| Compound | Symmetry | System | Functional | Remark | Result |
|---|---|---|---|---|---|
| Cr$_{5}$H$_{6}$Br$_{9}$ | Immm, #71 | - | ML-r2SCAN+U+rVV10 | - | mass-specific isochoric heat capacity at 298 K 0.386 kJ/(kg K) |
| Rb$_{3}$Ca$_{2}$Tl$_{3}$Au$_{6}$Se$_{2}$O$_{12}$ | P2/c, #13 | - | ML-hybrid DFT (HSE06) | - | predicted spin-orbit-corrected direct band-gap energy 2.07 eV |
| V$_{2}$Ni$_{3}$Ir$_{4}$ | C2/m, #12 | - | ML-DFT (r2SCAN) | - | product of resistivity and electron mean free path along the least favourable axis 13.8 ×10⁻¹⁶ Ω m² |
| AlSb$_{0.1875}$P$_{0.8125}$/AlP heterojunction (substrate: Al$_{0.3125}$Ga$_{0.6875}$As(001)) | - | - | ML-HSE06 + spin-orbit coupling | - | predicted E$_{g}$(AlP$_{0.8125}$Sb$_{0.1875}$) 1.54 eV |
| ScMgSi$_{3}$ | Cmcm, #63 | - | ML-DFT (r2SCAN) | - | R$_{min}$ at the reflectivity dip 49.8 % |
| BaCrTeO$_{6}$ | C2, #5 | - | ML-r2SCAN and HSE06 | - | band center of the strongest IR absorption 469 1/cm |
| K2VO(P2O7) | P4bm | - | ML-r2SCAN+U | - | spacing between the uppermost valence band and the next one of like spin 0.912 eV |
| CaTh$_{3}$CuSi$_{3}$ | C2, #5 | - | ML-DFT (r2SCAN) | - | universal anisotropy index A^U 0.277 |
| Ni$_{6}$GaBi | P4/mmm, #123 | - | ML-DFT (r2SCAN) | - | cohesive energy E$_{c}$ including the spin-orbit interaction 4.02 eV atom⁻¹ |
| Fm-3m TaC(100) on Fm-3m Au(111), fit 2 | - | - | ML-r2SCAN+rVV10 | - | work function of TaC minus that of Au -1.60 eV |
| BaThC$_3$N$_6$ | R3 | - | ML-DFT (r2SCAN) | - | volume per atom 18.3 Å3/atom |
| V$_{2}$O$_{3}$(SeO$_{3}$)$_{2}$ | P2$_{1}$/c, #14 | Ni replacing vanadium (Ni$_{\mathrm{V}}$) | ML-hybrid DFT (HSE06) | further charges may be stable | (0/+1) thermodynamic transition level below the conduction band edge 2.25 eV |